Surrogate-model predictions

{"compound": "quartz-type GeO2", "system": "Mo_Ge-V_Ge complex", "method": "surrogate HSE06", "binding energy evaluated at mid-gap [eV]": 2.47}
{"compound": "monoclinic ZrO2", "system": "C_Zr-Nb_Zr pair", "method": "estimated HSE06", "binding energy of the complex formed via C_Zr(-2) + Nb_Zr(-1) → C_Zr–Nb_Zr(-3) [eV]": 0.33}
{"compound": "monoclinic HfO2", "space_group": "P21/c", "system": "Se on O's site next to W on Hf's site", "method": "ML-estimated HSE06", "binding energy (positive if they attract) (Se_O(-1) + W_Hf(-3) → Se_O–W_Hf(-4)) [eV]": 1.37}
{"compound": "hexagonal GaN", "system": "single K interstitial in the first coordination shell of the N interstitial", "method": "ML-predicted HSE06", "stabilization energy of the pair in K_i(+1) + N_i(+1) → K_i–N_i(+2) [eV]": -0.39}
{"compound": "Si-I", "system": "lithium interstitial next to a lithium atom at an interstitial site", "method": "estimated HSE06", "binding energy (Fermi level at the valence band's top) [eV]": -0.39}
{"compound": "β-Si3N4", "space_group": "P63/m", "system": "first-neighbour pair formed by the In_Si substitutional defect and an extra Na atom between lattice sites", "method": "ML-estimated HSE06", "binding energy at E_F = mid-gap [eV]": 0.78}
{"compound": "bixbyite In2O3", "system": "Be_In-Ti_In pair", "method": "ML-predicted HSE06", "binding energy at E_F = the conduction band's bottom [eV]": 0.48}
{"compound": "zinc-blende ZnSe", "space_group": "F-43m", "system": "C replacing a Zn atom paired with a Li_Zn substitution", "method": "estimated HSE06", "complex binding energy, C_Zn(0) + Li_Zn(-1) → C_Zn–Li_Zn(-1) [eV]": 0.3}
{"compound": "4H-SiC", "space_group": "P63mc", "system": "nearest-neighbor pair of a W_C substitution and Ni at a Si site", "method": "ML-HSE06", "binding energy (Fermi level at the valence band's top) [eV]": 1.04}
{"compound": "tetragonal SrTiO3", "system": "Mg on Ti's site next to Sc on Ti's site", "method": "estimated HSE06", "binding energy associated with Mg_Ti(0) + Sc_Ti(-1) → Mg_Ti–Sc_Ti(-1) [eV]": 0.07}
{"compound": "zinc-blende GaSb", "space_group": "F-43m", "system": "Te_Sb substitution beside arsenic on the antimony site", "method": "surrogate HSE06", "binding energy at E_F = the conduction band's bottom [eV]": 0.04}
{"compound": "2H-MoS2", "space_group": "P63/mmc", "system": "Mg on Mo's site next to P on S's site", "method": "ML-predicted HSE06", "pair binding energy (Mg_Mo(-1) + P_S(-1) → Mg_Mo–P_S(-2)) [eV]": 0.2}
{"compound": "C-type Y2O3", "system": "Ge on Y's site next to Ti on Y's site", "method": "estimated HSE06", "binding energy (positive if they attract) (Ge_Y(-1) + Ti_Y(-1) → Ge_Y–Ti_Y(-2)) [eV]": 0.38}
{"compound": "diamond", "system": "substitutional O on the C sublattice next to interstitial Ni", "method": "surrogate HSE06", "binding energy (positive if they attract) (between neutral defects) [eV]": 2.72}
{"compound": "cassiterite (tin dioxide)", "system": "Sn-site P next to interstitial vanadium", "method": "surrogate HSE06", "binding energy Eb (Fermi energy at the conduction band edge, positive if bound) [eV]": 0.95}
{"compound": "Hf0.5Zr0.5O2 in hafnia's polar orthorhombic form, with Hf and Zr in alternate (001) planes", "system": "substitutional P on the O site with Fe at an interstitial site as its nearest neighbour", "method": "surrogate HSE06", "fixed-charge binding energy (q = -3) [eV]": 0.4}
{"compound": "α-quartz SiO2", "space_group": "P3221", "system": "Be_i-C_i complex", "method": "surrogate HSE06", "complex binding energy for total charge +1 [eV]": 4.2}
{"compound": "Si2N2O", "space_group": "Cmc21", "system": "substitutional Si on the O site adjacent to interstitial Ni", "method": "estimated HSE06", "binding energy of the -1 complex [eV]": 1.63}
{"compound": "β-Ga2O3", "system": "substitutional Ge on the Ga site adjacent to substitutional K on the Ga site", "method": "surrogate HSE06", "binding energy for E_F pinned at the conduction band's bottom [eV]": 0.95}
{"compound": "Cu2O", "space_group": "Pn-3m", "system": "vacancy of Cu next to interstitial vanadium (V, which isn't a vacancy)", "method": "ML-estimated HSE06", "Eb (positive if bound) for v_Cu′ + vanadium_i^•• -> (v_Cu-vanadium_i)^• [eV]": 2.87}
{"compound": "hexagonal La2O3", "system": "substitutional C on the La site immediately neighbouring the Zn-on-La substitution", "method": "ML-predicted HSE06", "charge-conserving binding energy for C_La(-3) + Zn_La(-1) → C_La–Zn_La(-4) [eV]": 0.39}
{"compound": "α-Al2O3", "space_group": "R-3c", "system": "nearest-neighbour pair of W occupying one Al site and a single Li atom replacing Al", "method": "estimated HSE06", "binding energy (positive if they attract) (Li_Al(-2) + W_Al(0) → Li_Al–W_Al(-2)) [eV]": 0.18}
{"compound": "zinc-blende GaAs", "space_group": "F-43m", "system": "single N atom replacing As and the Fe-on-Ga substitution side by side", "method": "ML-HSE06", "binding energy (positive if they attract) (Fe_Ga(0) + N_As(0) → Fe_Ga–N_As(0)) [eV]": 0.24}
{"compound": "B4 ZnO", "system": "interstitial H next to interstitial Li", "method": "estimated HSE06", "binding energy of the neutral pair [eV]": -0.32}